- Bi3AsSe2 (space group #15): ML-r²SCAN+rVV10 (remark: without LO-TO splitting) ω_max(Γ) 169 1/cm
- V5Al11Ca12O12 (space group #134): ML-r²SCAN+U (remark: without LO-TO splitting) ω_max(Γ) 610 1/cm